compound	symmetry	system	method	heat of solution from its element [eV]
Bi	C2/m	dilute Si solute	ML-r²SCAN+rVV10	1.1